| compound | space group | case | functional | remark | result |
|---|---|---|---|---|---|
| melt-quenched amorphous germanium-arsenic (39 at.% Ge and 61 at.% As) | - | - | ML-DFT-r2SCAN | a learned potential made the glass | static relative permittivity εr 19.3 |
| BaCu3GaS4 | P3221 | interstitial Li, under the most favorable growth conditions for the defect | ML-r2SCAN with HSE06 band edges | further charges may be stable | midgap formation energy 1.37 eV |
| CaCdGe | Pnma | - | ML-DFT-r2SCAN | - | plasma energy ħω_p 1.23 eV |
| RhSSb | P213 | S diffusion via vacancies, ion charge: -2, path: the easiest | ML-r2SCAN on a learned potential's paths | - | migration barrier 2.95 eV |
| In0.3125Ga0.6875As/In0.375Al0.625As0.625P0.375 on In0.25Al0.75As(001) | - | - | ML-HSE06 + spin-orbit coupling | this method failed a lab check | conduction-band edge of In0.375Al0.625As0.625P0.375 above that of In0.3125Ga0.6875As 0.67 eV |
| AlFeO5Ti | Cmc21 | Fe vacancy defect, under the most favorable growth conditions for the defect | ML-r2SCAN with HSE06 band edges | further charges may be stable | midgap formation energy 3.44 eV |
| F5GaLiMg5N3 | Pnma | - | ML-DFT-HSE06 | - | predicted bandgap energy 3.86 eV |
| melt-quenched amorphous Hf-Zr-Na-O (cation ratio Hf:Zr:Na = 58:21:21) | - | - | ML-r2SCAN with HSE06's shift | a learned potential made the glass; this method failed a lab check | predicted optical band gap (Tauc) 5.40 eV |
| LaMoN3(210) | P4mm | - | ML-DFT-r2SCAN | - | E_surf 1.14 J m-2 |
| junction between KTaO3 and SrxPb1−xSnO3 (x = 0.5) (substrate: NdScO3(001)) | - | - | an ML model of a dielectric-dependent hybrid + spin-orbit coupling | this method failed a lab check | valence-band edge of KTaO3 above that of Sr0.5Pb0.5SnO3 -0.56 eV |
| interface between Re3W and a-HfSiO4 | - | - | ML-DFT-r2SCAN | a learned potential made the glass | unrelaxed work of adhesion 1.68 J m-2 |
| amorphous Si52Al35Ti6Y7 oxynitride with 28% N | - | - | an ML model of a learned potential | - | density ρ 2.96 g/cc |
| B2C6Ca(10-11) | P6/mmm | - | ML-DFT-r2SCAN | - | work function Φ 3.89 eV |
| melt-quenched amorphous gallium-silicon-selenium (7 at.% Ga, 9 at.% Si and 84 at.% Se) | - | - | ML-r2SCAN+D3 | a learned potential made the glass | formation energy per atom -0.15 eV per atom |
| F-43m CdTe(100) on Fd-3m Si(111) | - | - | ML-r2SCAN+rVV10 with HSE06 band edges | - | valence-band edge of CdTe above that of Si -0.50 eV |
| Gd4N2S2Se | C2/m | - | ML-DFT-r2SCAN | - | hole effective mass 0.78 m₀ |